# Neural-network predictions for known or invented materials

crystal & space group & method & ΔHf [eV per atom] \\
\hline
Gd4Hf4KCsON & P4/mmm & ML-DFT-r2SCAN & -0.8 \\
NiTiB2O6 & R-3 & ML-DFT-r2SCAN & -2.5 \\
Cu5SnTe & P4/mmm & ML-DFT-r2SCAN & 0.1 \\
Y2Se3Al & R-3m & ML-DFT-r2SCAN & -1.6 \\
GaRh9W2 & P4/mmm & ML-DFT-r2SCAN & -0.3 \\
Pt3Ru63Ni2YBa & Cmmm & ML-DFT-r2SCAN & 0.0 \\
Ca2MgPt6Au2 & P4/mbm & ML-DFT-r2SCAN & -0.7 \\
Au3Rh3Zn16Sr & Cm & ML-DFT-r2SCAN & -0.3 \\